Rough figures, taken from calculations and perturbed at random

According to approximate HSE06, a Ge_Si-N_Si pair in diamond cubic Si [Fd-3m] has a (0/+) CTL above the VBM of 0 eV.
At the approximate HSE06 level, a Ga_Sn-Ga_Sn pair in rutile SnO2 [P42/mnm] shows an acceptor ionization energy (-/0) of 0.79 eV.
According to approximate HSE06, the point defect Cu_Ga in ZB GaAs has an acceptor ionization energy (-/0) of 0.37 eV.
According to approximate HSE06, a F_O-S_O pair in monoclinic HfO2 (remark: F_O–S_O(+5) may not be converged; a level of F_O–S_O may be missing) has a (3+/5+) CTL above the VBM of 1.25 eV.